Approximate values from a learned model for known or invented materials:

We ran ML-r2SCAN+rVV10 on melt-quenched amorphous 37.9Al2O3–35.9WO3–26.2HfO2 (mol%) (remark: a learned potential made the glass) and found that its modulus of elasticity in tension is 98 GPa.
We ran ML-r2SCAN and r2SCAN+rVV10 on CaYLiS2Se (space group Cmcm) and found that its static ε_r is 13.9.
We ran ML-r2SCAN+rVV10 on Sc3BiH8C10O8 (space group P63mc) and found that its bulk modulus is 34.8 GPa.
When MgSe(100) with a KI(110) overlayer is calculated with ML-r2SCAN+rVV10 with HSE06 band edges, the hole barrier from KI into MgSe is -1.15 eV.